Estimates, from a fitted model

Columns: ML-estimated hardness [gigapascals]; ML-estimated thermal conductivity [W/(m K)]
Cr1.6Ge0.4O3: 18.2, 6.3
CuLa<sub>2</sub>O<sub>12</sub>P<sub>2</sub>W: 6.1, 2.2
FeCoPd (Fm-3m): 2.37, 70
Ta0.85Nb0.15C: 18.6, 46
LaFe2Sn2 (I4/mmm): 3.27, 6.7
BIr<sub>4</sub>Mg<sub>2</sub>Pd<sub>2</sub>: 7.0, 26
Ti<sub>0.82</sub>Mo<sub>0.03</sub>Ta<sub>0.07</sub>Al<sub>1.08</sub>: 4.53, 23
FeNiPdRh (Fm-3m, #225): 1.83, 63
CoCr<sub>3</sub>: 7.6, 9
In3SbAs2: 3.21, 8
Ti<sub>2</sub>Al<sub>0.42</sub>Sn<sub>0.58</sub>C: 3.98, 33
CeO<sub>6</sub>W<sub>2</sub>: 9.2, 3.9
Zr<sub>0.67</sub>W<sub>0.33</sub>C: 25.3, 21
Y3B5O12: 15.3, 11
LaNbSi: 5.7, 5.0
Pb<sub>0.94</sub>Ir<sub>0.06</sub>O<sub>1.968</sub> (P4<sub>2</sub>/mnm, #136): 4.78, 9
GeN<sub>3</sub>Sr<sub>3</sub>: 5.5, 2.7
Ta<sub>1.1</sub>Mn<sub>1.9</sub>: 8.6, 8
Se<sub>15</sub>Sr<sub>5</sub>Ta<sub>4</sub>: 1.97, 0.59
Ge<sub>8</sub>Sr<sub>5</sub>: 3.39, 6.8
Ti<sub>0.738</sub>Mn<sub>0.082</sub>Ta<sub>0.1</sub>Al<sub>1.08</sub>: 5.5, 16
Gd<sub>5</sub>N<sub>4</sub>: 7.4, 6.1
Cs7TaAs4: 1.14, 0.49
AgCoMnSi: 4.85, 17